These calculated values have been blurred a little, so none is exact.

Result for the HgxMg1−xS (x = 0.3125)/ZnS1−xTex (x = 0.4375) interface on a (001) GaAs substrate, approximate HSE06 with spin–orbit coupling level, conduction band discontinuity ΔE_c (positive if higher in the second layer): about 1.03 eV.
For the germanium/Hg0.375Zn0.625S0.9375Te0.0625 interface on a (110) AlAs substrate (remark: this method failed a lab check: barrier for electrons), the conduction band discontinuity ΔE_c (positive if higher in the second layer) at the approximate HSE06 with spin–orbit coupling level of theory is -0.3 eV.
This section concerns the Si1−xGex (x = 0.90625)/aluminum arsenide interface on a (110) Ge substrate (remark: this method failed a lab check: barrier for electrons), whose conduction band discontinuity ΔE_c (positive if higher in the second layer) in approximate HSE06 with spin–orbit coupling is about 0.16 eV.
If you need the conduction band discontinuity ΔE_c (positive if higher in the second layer) for the In0.75Al0.25As0.875P0.125/InxGa1−xAs (x = 0.6875) interface on a (110) In0.6875Ga0.3125As substrate, approximate HSE06 with spin–orbit coupling gives -0.41 eV.
The approximate HSE06 with spin–orbit coupling result for the conduction band discontinuity ΔE_c (positive if higher in the second layer) of Al0.75Ga0.25N/Al0.125Ga0.875N on AlN(0001) is -0.4 eV.
[approximate HSE06 with spin–orbit coupling] The conduction band discontinuity ΔE_c (positive if higher in the second layer) for InAs0.625Sb0.375/In0.0625Ga0.9375Sb on GaSb(001) (remark: a layer has next to no gap) is about 0.46 eV.
The approximate HSE06 with spin–orbit coupling data give the conduction band discontinuity ΔE_c (positive if higher in the second layer) for the AlAs1−xSbx (x = 0.5)/In0.375Ga0.625As0.8125Sb0.1875 interface on a (001) InP substrate as about -0.86 eV.
Method: approximate HSE06 with spin–orbit coupling; property: conduction band discontinuity ΔE_c (positive if higher in the second layer); structure: the cadmium selenide/MgSe1−xTex (x = 0.4375) interface on a (001) ZnTe substrate; value: 1.49 eV.
We report the approximate HSE06 with spin–orbit coupling conduction band discontinuity ΔE_c (positive if higher in the second layer) for In0.125Ga0.875Sb/InAs on GaSb(001) as about -0.84 eV.
Approximate HSE06 with spin–orbit coupling | the InxAl1−xP (x = 0.5)/aluminum arsenide interface on a (110) GaAs substrate | conduction band discontinuity ΔE_c (positive if higher in the second layer) | about 0.0 eV
The approximate HSE06 with spin–orbit coupling prediction for the conduction band discontinuity ΔE_c (positive if higher in the second layer) of the gallium antimonide/In0.1875Ga0.8125P0.125Sb0.875 interface on a (001) InAs substrate is about -0.1 eV.
In this work, the conduction band discontinuity ΔE_c (positive if higher in the second layer) for the germanium/Zn0.625Mg0.375S0.6875Se0.3125 interface on a (110) GaAs substrate (remark: this method failed a lab check: barrier for electrons) at the approximate HSE06 with spin–orbit coupling level is -0.08 eV.
Question: For the cadmium telluride/HgxCd1−xTe (x = 0.3125) interface on a (110) CdTe substrate, what is the conduction band discontinuity ΔE_c (positive if higher in the second layer) in approximate HSE06 with spin–orbit coupling? Answer: -0.2 eV.
For the conduction band discontinuity ΔE_c (positive if higher in the second layer) for the InxAl1−xP (x = 0.5)/GaAs1−xPx (x = 0.0625) interface on a (001) GaAs substrate, the approximate HSE06 with spin–orbit coupling value is 0.0 eV.
The conduction band discontinuity ΔE_c (positive if higher in the second layer) that approximate HSE06 with spin–orbit coupling assigns to the CdxMg1−xSe (x = 0.6875)/CdS0.5625Se0.0625Te0.375 interface on a (001) Zn0.9375Mg0.0625Te substrate is about -0.6 eV.
